Approximate values: calculated results with some random noise added.

The entry for a bilayer with MoSSe on top of WTeSe records the approximate r2SCAN+rVV10 with HSE06 band edges conduction band offset ΔEc (positive if lower in WTeSe) as about -0.45 eV.
Checked the approximate r2SCAN+rVV10 with HSE06 band edges conduction band offset ΔEc (positive if lower in MoSeS) for a bilayer with Mo0.5W0.5Te2 on top of MoSeS and got about 1.62 eV.
In the case of In2Se3-tet on PtSTe, the conduction band offset ΔEc (positive if lower in PtSTe) from approximate r2SCAN+rVV10 with HSE06 band edges is about -0.27 eV.
In this work, the conduction band offset ΔEc (positive if lower in ZrNBr) for a bilayer with PbO on top of ZrNBr at the approximate r2SCAN+rVV10 with HSE06 band edges level is 2.5 eV.
Note on a bilayer with PtTeSe on top of WSi2N4: conduction band offset ΔEc (positive if lower in WSi2N4) with approximate r2SCAN+rVV10 with HSE06 band edges is -1.44 eV.
Question: For Cu2WS4 on WTe2, what is the conduction band offset ΔEc (positive if lower in WTe2) in approximate r2SCAN+rVV10 with HSE06 band edges? Answer: about -0.76 eV.
Q: What is the approximate r2SCAN+rVV10 with HSE06 band edges conduction band offset ΔEc (positive if lower in WS2) for a bilayer with GeSe on top of WS2? A: about 0.91 eV.
For a system consisting of a bilayer with SbI3 on top of PbFI, the approximate r2SCAN+rVV10 with HSE06 band edges conduction band offset ΔEc (positive if lower in PbFI) is about 0.20 eV.
Q: What is the approximate r2SCAN+rVV10 with HSE06 band edges conduction band offset ΔEc (positive if lower in WSi2N4) for a bilayer with PbI2 on top of WSi2N4? A: about -2.16 eV.
Within the approximate r2SCAN+rVV10 with HSE06 band edges approximation, the conduction band offset ΔEc (positive if lower in GeH) for a bilayer with HfS3 on top of GeH (remark: unreliable, as it has next to no gap) takes the value -1.3 eV.
At the approximate r2SCAN+rVV10 with HSE06 band edges level, the conduction band offset ΔEc (positive if lower in PtTeS) for a bilayer with InSe on top of PtTeS is 1.19 eV.
Q: What is the approximate r2SCAN+rVV10 with HSE06 band edges conduction band offset ΔEc (positive if lower in Mo0.75W0.25S2) for a bilayer with PtTeS on top of Mo0.75W0.25S2? A: about -1.2 eV.
For a system consisting of a bilayer with LaOBr on top of arsenene, the approximate r2SCAN+rVV10 with HSE06 band edges conduction band offset ΔEc (positive if lower in arsenene) is about 1.2 eV.
In the case of a bilayer with LaOBr on top of GaSe, the conduction band offset ΔEc (positive if lower in GaSe) from approximate r2SCAN+rVV10 with HSE06 band edges is 0.7 eV.
